{"compound": "P21/c SrBiO3(10-1) on C2/m Al2O3(100)", "method": "ML-r²SCAN+rVV10", "remark": "this method failed a lab check", "work of separation per unit area [J/m^2]": 1.06}
{"compound": "rhombohedral ScNb3As6O24", "space_group": "R3, #146", "system": "at 300 K", "method": "ML-r²SCAN", "lattice thermal conductivity without isotope scattering [W/m-K]": 1.24}
{"compound": "GaN(000-1) contacted by LaPb3", "method": "ML-r²SCAN", "interfacial energy [J/m^2]": 0.89}
{"compound": "RbTa2SbO8", "space_group": "P2/c", "system": "interstitial H", "method": "an ML model of the study of a defect (r²SCAN, against HSE06's band edges)", "remark": "further charges may be stable", "defect formation energy for a midgap Fermi level, minimized over the allowed atomic chemical potentials [eV]": -0.05}
{"compound": "GaAs/InGaP (In fraction 0.125) heterojunction, (001) orientation, at the in-plane lattice constant of In0.25Ga0.75As", "method": "ML-HSE06 + spin-orbit coupling", "remark": "this method failed a lab check", "VBO (GaAs − In0.125Ga0.875P) [eV]": 0.26}
{"compound": "monoclinic CeLa2Cs2Te6", "space_group": "C2/m, #12", "method": "ML-r²SCAN+rVV10", "hole effective mass m_h* [m_e]": 1.60}
{"compound": "tetragonal Cu5Ni5Y2", "space_group": "I4/mmm, #139", "method": "ML-r²SCAN", "elastic shear modulus [GPa]": 62}
{"compound": "Pt3Sn(111) on top of C(0001) (graphite structure)", "method": "ML-r²SCAN+rVV10", "remark": "this method failed a lab check", "interface separation energy [J/m^2]": 0.50}
{"compound": "orthorhombic Be7SiN6", "space_group": "C222, #21", "method": "ML-r²SCAN", "effective mass of electrons [m_e]": 0.49}
{"compound": "Si(110) contacted by TiRu", "method": "ML-r²SCAN with HSE06 band edges", "remark": "this method failed a lab check", "n-type Schottky barrier [eV]": 0.43}
{"compound": "RuB2 on AlGaN2(000-1)", "method": "ML-r²SCAN with HSE06 band edges", "remark": "this method failed a lab check", "n-type Schottky barrier [eV]": 1.23}
{"compound": "tetragonal CdGdPO", "space_group": "P4/nmm, #129", "method": "ML-r²SCAN", "effective mass of electrons [m_e]": 0.70}
{"compound": "C13H10NO2P", "space_group": "C2", "method": "ML-r²SCAN+rVV10", "effective mass of electrons [m_e]": 5.8}
{"compound": "Rb4AlGaC4", "space_group": "P-1", "system": "(1-11) surface, from the bulk band edges", "method": "ML-HSE06", "ionization potential (IP) [eV]": 2.40}
{"compound": "monoclinic B3AsP2", "space_group": "Cc, #9", "system": "(13-3) slab", "method": "ML-r²SCAN+rVV10", "surface energy [J/m^2]": 2.10}
{"compound": "rhombohedral AgBa3Be3B3O9F4", "space_group": "R3m, #160", "method": "ML-r²SCAN", "total (electronic + ionic) dielectric constant": 9.6}
{"compound": "orthorhombic Nb2SbO7F", "space_group": "Cmmm, #65", "system": "F vacancy (Va_F) diffusion, ion charge: -1, path: the easiest", "method": "ML-HSE06 on a learned potential's paths", "migration energy ΔE_m [eV]": 2.10}
{"compound": "TiN(001) on top of Al2O3(01−12) (corundum structure)", "method": "ML-r²SCAN+rVV10 with HSE06 band edges", "n-type Schottky barrier [eV]": 3.33}
{"compound": "monoclinic Ba3Te3Ag", "space_group": "C2/m, #12", "method": "ML-r²SCAN", "E_form [eV per atom]": -1.65}
{"compound": "Sm2SiO5", "space_group": "P21/c", "system": "(010) surface, from the bulk band edges", "method": "ML-HSE06", "remark": "4f levels left out", "ionization potential (IP) [eV]": 7.46}
{"compound": "CoSi on AlN(0001)", "method": "ML-r²SCAN", "interfacial energy [J/m^2]": 2.61}
{"compound": "Ba2CuO2(BO3)", "space_group": "P63/m", "method": "ML-r²SCAN", "elastic shear modulus [GPa]": 31.3}
{"compound": "orthorhombic Sc6CoTe5", "space_group": "Cmcm, #63", "method": "ML-r²SCAN+rVV10", "predicted band gap [eV]": 0.00}
{"compound": "cubic Cr3V4NbTa8", "space_group": "Fm-3m, #225", "system": "(111) slab", "method": "ML-r²SCAN+rVV10", "surface energy [J/m^2]": 3.01}
{"compound": "triclinic RuMgI6", "space_group": "P-1, #2", "method": "ML-PBEsol+U", "ε_∞": 7.87}
{"compound": "monolayer PtTe2 supported on Co(0001)", "method": "ML-r²SCAN+rVV10", "work of separation without relaxation [J/m^2]": 1.52}
{"compound": "amorphous As73Sc27 oxynitride with 40% N", "method": "an ML model of a learned potential", "specific mass [g/cm3]": 4.17}
{"compound": "orthorhombic NbHfAs", "space_group": "Pnma, #62", "system": "(210) slab", "method": "ML-RPBE", "nitrogen adsorption energy calculated with the RPBE functional [eV]": -2.02}
{"compound": "HgCa5Pb2I16", "space_group": "Cm", "method": "ML-HSEsol", "predicted band gap [eV]": 2.42}
{"compound": "Sn3Cr8O14(OLi)2", "space_group": "R-3", "method": "ML-r²SCAN+U", "E_form [eV per atom]": -2.13}
{"compound": "tetragonal InAg2BaSe4", "space_group": "I-42m, #121", "method": "ML-r²SCAN", "free-carrier plasma frequency [eV]": 2.18}
{"compound": "orthorhombic GaLa", "space_group": "Cmcm, #63", "method": "ML-r²SCAN+rVV10", "E_form [eV per atom]": -0.70}